Estimates, from a fitted model

# ML-estimated band gap [eV]; ML-estimated Debye temperature Θ_D [kelvins]; ML-estimated highest optical mode frequency [cm-1]
La$_{0.86}$Dy$_{0.14}$FeO$_3$ | 2.1, 465, 657
Cd3MgIrO6 | 1.1, 345, 645
CsBaAsSe4 | 2.0, 140, 302
K$_{0.8}$Al$_{0.89}$Sn$_{0.11}$Se$_2$ | 2.6, 185, 436
Cs4Sn(PSe3)4 (Pca21) | 2.0, 131, 497
V$_{0.8}$Te$_{0.2}$O$_2$ | 1.3, 422, 949
orthorhombic Sc$_3$O$_4$Br (Cmcm) | 5.1, 497, 674
GeNiO$_3$ | 3.8, 607, 744
SrAg2Zr0.1Ti0.9Se4 | 1.2, 172, 302
CdZr(BS3)2 | 2.3, 299, 833
Sr$_6$CoC$_2$N$_7$ | 1.7, 308, 1694
Sn2W0.4S0.6O5 | 3.2, 321, 943
Ba$_2$As$_{1.01}$Bi$_{0.99}$Se$_5$ | 1.2, 191, 238
Mn3V2Si6O23 | 2.4, 536, 1092
Cu$_2$ZnWO$_6$ | 2.5, 340, 884
Sc$_2$Pd$_2$O$_7$ | 1.6, 555, 693